| formula | theory | γ_int [J m-2] |
|---|---|---|
| 6H-SiC(000-1) contacted by LaTe | ML-r²SCAN | 1.9 |